# Estimates from a network trained on simulations for known or invented materials

ML-GGA-PBEsol run on Nb2IrZn3 (P63/mmc), (11-20) surface finished: work function φ = 4.3 eV
ML-r²SCAN run on Bi₁₂Ir₄Rb (100) surface (Im3̄, No. 204) finished: work function φ = 4.0 eV
ML-r²SCAN run on AuLaSb₂ (103) surface (P4/nmm, No. 129) finished: work function φ = 4.0 eV
ML-r²SCAN run on LaCo2Sb (Fm-3m), (331) surface finished: work function φ = 3.0 eV